Surrogate-model predictions

We ran ML-estimated HSE06 on Se on O's site next to interstitial N in beta-Ga2O3 in C2/m and found that its association energy ((Se(O)–N(i))••• formed from Se(O)•• + N(i)•, energy cost of separating the pair) is -0.18 eV.
When a magnesium dopant on an aluminum site complexed with a sodium dopant on an aluminum site (Mg(Al)–Na(Al)) in sapphire (Al2O3) is calculated with surrogate HSE06, the association energy ((Mg(Al)–Na(Al))•• formed from Mg(Al)• + Na(Al)•, energy cost of separating the pair) is 0.88 eV.
When a cadmium dopant on an aluminum site complexed with a missing aluminum atom (Cd(Al)–v(Al)) in wurtzite AlN is calculated with estimated HSE06, the association energy ((Cd(Al)–v(Al))′′′ formed from Cd(Al)′ + v(Al)′′, energy cost of separating the pair) is -0.64 eV.
When a substitutional nitrogen dopant complexed with an interstitial fluorine atom (N(Ge)–F(i)) in diamond-cubic Ge is calculated with ML-estimated HSE06, the association energy (Fermi energy at the conduction band edge, energy cost of separating the pair) is 0.31 eV.